# Neural-network predictions for materials that may not exist

| Crystal | Symmetry | System | Functional | Remark | Result |
|---|---|---|---|---|---|
| trigonal La₄Hf₅BiP₂O₃ | P3 | - | ML-r2SCAN+rVV10 | - | reflectance (550 nm) 41.6 % |
| Ca2TiO4 | Pnma | interstitial H, in the growth that favours it most | ML-r2SCAN with HSE06 band edges | further charges may be stable | formation energy with Fermi level at valence band top (charge -1) 5.94 eV |